According to ML-DFT (r2SCAN), amorphous SiO2/HfO2 with an oxide layer of 75% Ac and 25% Dy (remark: a learned potential made the glass; this method failed a lab check; the HfO2 is largely crystalline) has a ΔV_T of -0.549 V.

At the ML-DFT (r2SCAN) level, amorphous SiO₂/HfO₂ with a mixed-oxide dipole layer (75% Y, 25% Po) (remark: a learned potential made the glass; this method failed a lab check; the HfO2 is largely crystalline) shows a ΔV_T of -0.684 V.

According to ML-DFT (r2SCAN), amorphous SiO₂/HfO₂ with a mixed-oxide dipole layer (75% La, 25% Ti) (remark: a learned potential made the glass; this method failed a lab check; the HfO2 is largely crystalline) has a ΔV_T of -0.496 V.

At the ML-DFT (r2SCAN) level, amorphous SiO₂/HfO₂ with a mixed-oxide dipole layer (50% Tm, 50% W) (remark: a learned potential made the glass; this method failed a lab check; the HfO2 is largely crystalline) shows a ΔV_T of -0.120 V.

According to ML-DFT (r2SCAN), amorphous SiO₂/HfO₂ with a mixed-oxide dipole layer (50% Gd, 50% Ti) (remark: a learned potential made the glass; this method failed a lab check; the HfO2 is largely crystalline) has a ΔV_T of -0.221 V.

At the ML-DFT (r2SCAN) level, amorphous SiO₂/HfO₂ with a mixed-oxide dipole layer (50% V, 50% Mg) (remark: a learned potential made the glass; this method failed a lab check; the HfO2 is largely crystalline) shows a ΔV_T of -0.206 V.

According to ML-DFT (r2SCAN), amorphous SiO₂/HfO₂ with a mixed-oxide dipole layer (75% Th, 25% Sc) (remark: a learned potential made the glass; this method failed a lab check; the HfO2 is largely crystalline) has a ΔV_T of -0.336 V.

According to ML-DFT (r2SCAN), amorphous SiO₂/HfO₂ with a mixed-oxide dipole layer (50% Mo, 50% Mg) (remark: a learned potential made the glass; this method failed a lab check; the HfO2 is largely crystalline) has a ΔV_T of -0.240 V.

At the ML-DFT (r2SCAN) level, amorphous SiO₂/HfO₂ with a mixed-oxide dipole layer (50% Ag, 50% Tm) (remark: a learned potential made the glass; this method failed a lab check; the HfO2 is largely crystalline) shows a ΔV_T of -0.814 V.

At the ML-DFT (r2SCAN) level, amorphous SiO₂/HfO₂ with a mixed-oxide dipole layer (50% Mo, 50% Zr) (remark: a learned potential made the glass; this method failed a lab check; the HfO2 is largely crystalline) shows a ΔV_T of -0.177 V.

According to ML-DFT (r2SCAN), amorphous SiO₂/HfO₂ with a mixed-oxide dipole layer (50% Ba, 50% Tc) (remark: a learned potential made the glass; this method failed a lab check; the HfO2 is largely crystalline) has a ΔV_T of -0.876 V.

At the ML-DFT (r2SCAN) level, SnO_x-inserted amorphous SiO₂/HfO₂ (remark: a learned potential made the glass; this method failed a lab check; the HfO2 is largely crystalline) shows a ΔV_T of -0.016 V.

At the ML-DFT (r2SCAN) level, amorphous SiO₂/HfO₂ with a mixed-oxide dipole layer (75% Ce, 25% Sc) (remark: a learned potential made the glass; this method failed a lab check; the HfO2 is largely crystalline) shows a ΔV_T of -0.438 V.

According to ML-DFT (r2SCAN), amorphous SiO₂/HfO₂ with a mixed-oxide dipole layer (75% Sm, 25% Sc) (remark: a learned potential made the glass; this method failed a lab check; the HfO2 is largely crystalline) has a ΔV_T of -0.424 V.

At the ML-DFT (r2SCAN) level, amorphous SiO2/HfO2 with an oxide layer of 75% Ag and 25% Cs (remark: a learned potential made the glass; this method failed a lab check; the HfO2 is largely crystalline) shows a ΔV_T of -1.351 V.

According to ML-DFT (r2SCAN), amorphous SiO₂/HfO₂ with a mixed-oxide dipole layer (75% Yb, 25% Zr) (remark: a learned potential made the glass; this method failed a lab check; the HfO2 is largely crystalline) has a ΔV_T of -0.199 V.

At the ML-DFT (r2SCAN) level, amorphous SiO2/HfO2 with an oxide layer of 75% Nb and 25% Ac (remark: a learned potential made the glass; this method failed a lab check; the HfO2 is largely crystalline) shows a ΔV_T of -0.288 V.

According to ML-DFT (r2SCAN), amorphous SiO₂/HfO₂ with a mixed-oxide dipole layer (50% C, 50% P) (remark: a learned potential made the glass; this method failed a lab check; the HfO2 is largely crystalline) has a ΔV_T of -0.577 V.

At the ML-DFT (r2SCAN) level, SmO_x-inserted amorphous SiO₂/HfO₂ (remark: a learned potential made the glass; this method failed a lab check; the HfO2 is largely crystalline) shows a ΔV_T of -0.492 V.

According to ML-DFT (r2SCAN), amorphous SiO₂/HfO₂ with a mixed-oxide dipole layer (75% Sr, 25% P) (remark: a learned potential made the glass; this method failed a lab check; the HfO2 is largely crystalline) has a ΔV_T of -0.944 V.

According to ML-DFT (r2SCAN), amorphous SiO₂/HfO₂ with a mixed-oxide dipole layer (75% P, 25% Ta) (remark: a learned potential made the glass; this method failed a lab check; the HfO2 is largely crystalline) has a ΔV_T of -0.524 V.

According to ML-DFT (r2SCAN), amorphous SiO₂/HfO₂ with a mixed-oxide dipole layer (50% B, 50% Ca) (remark: a learned potential made the glass; this method failed a lab check; the HfO2 is largely crystalline) has a ΔV_T of -0.605 V.

According to ML-DFT (r2SCAN), amorphous SiO₂/HfO₂ with a mixed-oxide dipole layer (75% Tc, 25% Ag) (remark: a learned potential made the glass; this method failed a lab check; the HfO2 is largely crystalline) has a ΔV_T of -0.436 V.

According to ML-DFT (r2SCAN), amorphous SiO₂/HfO₂ with a mixed-oxide dipole layer (75% Ra, 25% V) (remark: a learned potential made the glass; this method failed a lab check; the HfO2 is largely crystalline) has a ΔV_T of -1.015 V.